# A fitted model's guesses for known or invented materials (not simulated directly)

When the InAs1−xPx (x = 0.5625)/Hg0.1875Cd0.3125Mg0.5S0.3125Se0.6875 heterojunction, pseudomorphic on Zn0.125Cd0.875Se(001) is calculated with ML-HSE06 + SOC (remark: this method failed a lab check), the CBM of Hg0.1875Cd0.3125Mg0.5S0.3125Se0.6875 relative to InAs0.4375P0.5625 is 0.27 eV.
We ran ML-r2SCAN+rVV10 on Ag2GaScSe4 (Pmn21) and found that its predicted Eg is 1.57 eV.